Estimated by a model fitted to DFT

crystal & functional & interface separation energy [J/m^2] \\
\hline
film of Pnma CoB (001) on Fm$\bar{3}$m YH$_{2}$ (111) & ML-r²SCAN+rVV10 & 2.8 \\
film of P4$_{2}$/mnm SnO$_{2}$ (101) on P6$_{3}$mc MgTe (10$\bar{1}$0) & ML-r²SCAN+rVV10 & 1 \\